A fitted model's guesses for known or invented materials (not first-principles results):

When the GaP(001)/BaSi interface is calculated with ML-r2SCAN, the interface energy is -0.3 J m⁻².